A fitted model's guesses for materials that may not exist.

We ran ML-r2SCAN+rVV10 with HSE06 band edges on the ZnTe(100)/Ca4As2O(001) interface and found that its hole barrier from ZnTe into Ca4As2O is 0.17 eV.
When the SrAl4O7(001)/PbSe(100) interface is calculated with ML-r2SCAN+rVV10 with HSE06 band edges, the hole barrier from SrAl4O7 into PbSe is -2.84 eV.